# Approximate values from a learned model for real and hypothetical materials (not first-principles results)

Within ML-r²SCAN+rVV10, MoW2Te6 (space group P-1) is found to have a conduction-band effective mass of 1.0 mₑ.
the (110) monoclinic Cr3Te4 surface was studied in ML-r2SCAN, where its E_vac − EF equals 5.0 eV.
Within ML-HSE06+D3, ScGa3H2C2F2 (space group P3m1) is found to have a predicted bandgap of 2.6 eV.
amorphous Sb61Sr22B17 oxide was studied in ML-r²SCAN+rVV10 (remark: a learned potential made the glass), where its mass per unit volume equals 5.0 g cm⁻³.
Within ML-r2SCAN, the Pt–Si antisite pair in Pt2YSi2 (space group I4/mmm) (charge: 0) is found to have a ΔE for site exchange of a nearby atom pair of 1.9 eV.
amorphous SrO–SiO2 (76 mol% SrO, 24 mol% SiO2) was studied in ML-r²SCAN+rVV10 (remark: a learned potential made the glass), where its formation energy equals -3.2 eV/atom.
the (4-3-11) rubidium niobate surface (space group R-3) was studied in ML-r²SCAN+rVV10, where its γ_surf equals 0.5 J m⁻².
a TiN(100) contact to ML HfSe2 was studied in ML-r²SCAN+rVV10 with HSE06 band edges (remark: this method failed a lab check), where its electron injection barrier equals 0.1 eV.